Estimates, from a fitted model

ML-estimated bandgap [eV]
Cs₃Sb₂Br₆.₁₂I₂.₈₈ 2.26
C₇BrOF₄ 2.38
CsSnBiS4 1.81
Ba₁.₀₁Ag₀.₈Ta₀.₂As 0.59
Ir₀.₃₃Pb₀.₆₇O₂ 0.64
SrYb₄S₇ 1.95
Cs2KSmCl6 6.32
Rb₃.₂Cs₀.₈InSbCl₁₂ 3.43